Estimates, from a fitted model

Columns: ML-estimated band gap [eV]; ML-estimated highest Γ-point phonon frequency [wavenumbers]; ML-estimated static permittivity
MnNiTm2O6: 1.7 651 16.8
Al0.08Ga1.92O3 (C2/m, #12): 5.0 786 11.1
Ag4Be2Ge3Te8S2: 0.9 548 13.8
Cd3As1.58P0.42: 0.12 275 22.2
Cs2NiI6O18: 3.3 837 8.0
HgH5C2BrN6O: 3.4 3538 6.1
Cs0.94Rb0.06BiSe2: 0.9 162 33.7
Y0.74Ca0.26MnO3: 1.5 667 20.5
BeK2Ge3Se8: 2.3 494 9.2
Zr0.94Fe0.06O2: 4.1 744 24.4
Cu2RbO2 (Pnma, #62): 1.9 635 8.7
Ge0.2Sn0.8S: 1.3 311 29.5
Cu0.45Co0.05GePb1.75S4: 1.5 435 30.2
PtNa2Br6: 1.7 248 6.8
K4Al4Sn19: 0.55 249 22.9
KMn0.25Cd0.75Au3C6N6: 3.4 2191 6.6